According to ML-r2SCAN, CaWAu$_{2}$Se$_{4}$O$_{19}$ [Imm2] (at 300 K) has a cutoff frequency for 50% of the phonon heat transport of 44 cm-1. At the ML-GW (G₀W₀@r²SCAN) level, Ge$_{2}$S$_{3}$ [Pnma] shows a predicted smallest same-k valence-to-conduction gap with SOC of 1.5 eV.